Formula  Space group  Case  Functional  Remark  Result
InTi$_{4}$SbN$_{2}$  P$\bar{6}$m2  neutral Ti vacancy  ML-r2SCAN  -  total magnetic moment difference (cell with one vacancy minus perfect cell) 0.00 μB
GaInCu$_{2}$S$_{4}$  I$\bar{4}$2m  -  ML-r2SCAN  -  m*$_{pol}$ (electron) 0.13 m_0
Na3CrH7  P42/mnm  -  ML-r2SCAN  -  zero-point energy (ZPE) 133 meV/atom
VMo  Pm-3m  -  ML-r2SCAN  -  volumetric mass density 8.6 g/cm³
CaGeHfO$_{6}$  P$\bar{3}$1c  T = 300 K  ML-r2SCAN  -  wave-like tunneling share of κ$_{L}$ in percent 6
Al$_{4}$MgP$_{4}$S  I$\bar{4}$  -  ML-r2SCAN  -  largest squared thickness coupling factor 0.0 %
SrRa2InO  P4/mmm  -  ML-r2SCAN  -  absorptive part of the interband relative permittivity at 1 eV 10
AlPt$_{2}$Hf$_{2}$Sb  I$\bar{4}$2d  -  ML-r2SCAN  -  maximum shear piezoelectric coefficient d 2.7 pC/N
Y3Pd2V4  C2/m  -  ML-r2SCAN  -  hyperbolic spectral bandwidth Δ(ħω) 0.00 eV
Tl$_{2}$PdLa  Cmcm  -  ML-r²SCAN+rVV10  -  total density of states (TDOS) at E$_{F}$ 0.6 per eV per atom
U$_{2}$Sr$_{3}$O$_{7}$  C2  -  ML-r²SCAN+U shifted to the HSE06 gap  -  birefringence at 589 nm 0.13
TaCoGeIr  P4/mmm  -  ML-r2SCAN  -  unscreened plasma energy of the conduction electrons 4.1 eV
Al$_{9}$Cu$_{3}$Sc$_{2}$  C2/c  -  ML-r2SCAN  -  current spin polarization -1 %
Cu(111)/NbSi$_{2}$(11$\bar{2}$1)  -  -  ML-r²SCAN+rVV10  this method failed a lab check  work of adhesion W$_{ad}$ (at most 2γ_metal) 3.2 J/m²
Cu$_{7}$BaSF$_{14}$  Imm2  -  ML-r2SCAN  -  speed of sound (longitudinal) 4.4 km/s
Sn$_{2}$FeZr$_{6}$  P$\bar{6}$2m  -  ML-r²SCAN+rVV10  -  bulk resistivity times mean free path along the axis where the product is largest 40 ×10⁻¹⁶ Ω m²
Ag$_{4}$Fe$_{3}$V$_{4}$TaGe$_{4}$  F$\bar{4}$3m  -  ML-r2SCAN  -  volume-normalized absorption cross section of a small nanosphere in water (400–700 nm) 11 μm²/μm³
K4Ca3Cr3PbI18  Im-3  -  ML-r²SCAN+rVV10  -  FM stabilisation energy against the most favourable competing order 5 meV per magnetic atom
Al$_{3}$Fe$_{2}$NbP$_{6}$O$_{24}$  P1  -  ML-r²SCAN+U shifted to the HSE06 gap  -  long-wavelength index of refraction 1.7
Cu$_{5}$PtPd$_{4}$  P4/mmm  -  ML-r2SCAN  -  cohesive energy per atom with spin-orbit coupling (SOC) 4.3 eV/atom
SnGa$_{4}$Zn$_{3}$Ba$_{2}$  P$\bar{4}$m2  -  ML-r2SCAN  -  CIELAB lightness L* 80
MoCo$_{14}$Ru  Amm2  -  ML-r2SCAN  -  total density of states (TDOS) at E$_{F}$ 0.8 per eV per atom
Tc$_{2}$CrV$_{2}$Zn  Cmmm  -  ML-r2SCAN  -  FM stabilisation energy against the most favourable competing order -55 meV per magnetic atom
Li$_{6}$IrO$_{8}$Cr  I4$_{1}$/amd  -  ML-r2SCAN  -  largest gap in the phonon spectrum 137 cm^-1